Surrogate-model predictions

compound; space group; case; theory; remark; result
HfZrO4; Pc; Hf_i defect and a single Ca atom replacing Zr side by side, an ordered alloy; ML-estimated HSE06; -; association energy for Ca_Zr(-2) + Hf_i(+1) → Ca_Zr–Hf_i(-1) 0.8 eV
zinc-blende GaAs; -; C_As-Ga_As complex; ML-predicted HSE06; -; E_B (neutral) 0.67 eV
wurtzite AlN; P63mc; nearest-neighbour configuration of the Fe-on-Al substitution and the Zr-on-Al substitution; estimated HSE06; -; charge-neutral pair binding energy 2.08 eV
ceria (CeO2); Fm-3m; extra, interstitial chromium atom next to an extra, interstitial nitrogen atom; estimated HSE06; shallow levels aren't counted; 0/-1 charge-state transition energy above the VBM 3.23 eV